* Cs5P2I4Cl2 [Cc]: ML-r2SCAN+rVV10 average electron effective mass 5.3 m_0
* B35H27N3O2 [C2, monoclinic]: ML-r2SCAN+rVV10 hole eff. mass 15.1 m_0
* CuCdGaS3 [Cm, monoclinic], Li_Cd defect, growth conditions most conducive to defect formation: ML-r2SCAN with HSE06 band edges (remark: further charges may be stable) formation energy for EF in the middle of the band gap -0.12 eV
* Ti2Cu9MoO12 [P2/c, monoclinic]: ML-r2SCAN+U+rVV10 (remark: without LO-TO splitting) highest-frequency Γ mode without LO–TO splitting 774 cm⁻¹
* K2Cu2VTe4 [C222]: ML-r2SCAN+rVV10 unscreened plasma frequency 1.24 eV
* Hf4NbN5 [P-6m2, hexagonal], (10-12) slab: ML-r2SCAN meta-GGA γ_surf 2.23 J/m2
* ordered Ba0.875Ca0.125SnGe [I2_13, cubic], (100) slab: ML-r2SCAN meta-GGA ionization potential 3.37 eV
* PbO(100) (Pbcm) on NiWO4(120) (P2/c): ML-r2SCAN+rVV10 with HSE06 band edges valence band offset (PbO relative to NiWO4) 1.56 eV
* PuAl2GeO6 [C2/c, monoclinic]: ML-r2SCAN meta-GGA (remark: without LO-TO splitting) highest-frequency Γ mode without LO–TO splitting 869 cm⁻¹
* a-Bi32.8W3.8B1.1O62.3: ML-r2SCAN with HSE06's shift (remark: a learned potential made the glass; this method failed a lab check) predicted Tauc gap 3.17 eV
* Sr(001) deposited on thortveitite-type Y2Si2O7(110): ML-r2SCAN+rVV10 (remark: this method failed a lab check) work of interfacial separation per unit area 0.81 J/m2
* Mg2ZrIn4Sn [P6_3mc, hexagonal]: ML-PBEsol + spin-orbit coupling bulk resistivity at room temperature 29.0 μΩ-cm
* β-Al1.5In0.25Ga0.25O3/β-Al0.75In0.25GaO3 on β-Al0.75Ga1.25O3(−201): an ML model of a dielectric-dependent hybrid + spin-orbit coupling (remark: this method failed a lab check) conduction band offset (β-Al0.75In0.25GaO3 relative to β-Al1.5In0.25Ga0.25O3) -0.49 eV
* MgMoN2(0001) (P6_3/mmc) on SrAu2O4(110) (I4_1/a), lattice match 2: ML-r2SCAN+rVV10 with HSE06 band edges valence band offset (MgMoN2 relative to SrAu2O4) 2.10 eV
* CaLuNaTeSe2 [Cmcm, orthorhombic]: ML-r2SCAN+rVV10 average electron effective mass 0.58 m_0
* Ti5Sn3 on AlGaSb2(110): ML-r2SCAN meta-GGA interface energy per unit area 0.41 J/m2
* Ba2Zr7O16 [R-3, rhombohedral]: ML-HSE06 hybrid DFT εs 21.2
* AlAsP (25% P)/AlAsP (43.75% P) heterojunction, coherently strained to (001)-oriented In0.3125Al0.6875P: ML-HSE06 + spin-orbit coupling (remark: this method failed a lab check) valence band offset (AlAs0.75P0.25 relative to AlAs0.5625P0.4375) 0.10 eV
* MgTiIrCu [F-43m, cubic]: ML-r2SCAN meta-GGA modulus of rigidity (G) 52 GPa
* BaAg2SnSeS3 [P1, triclinic], Al_Se defect: ML-HSE06 hybrid DFT (remark: further charges may be stable) (0/-) defect level above the top of the valence band 0.48 eV
* ordered Sc2Ga0.5Al0.5N [P-6m2, hexagonal], (10-10) slab: ML-r2SCAN meta-GGA H adsorption energy (r2SCAN) -0.75 eV
* Ag2ZnSiSe4 [Pmn2_1, orthorhombic]: ML-r2SCAN meta-GGA bulk modulus B0 56 GPa
* La6RhO12 [R-3], at 300 K: ML-r2SCAN meta-GGA isotopically pure lattice thermal conductivity 3.5 W/(m K)
* Zn2TaN3 [Cmc2_1, orthorhombic]: ML-HSE06 hybrid DFT predicted energy gap 3.49 eV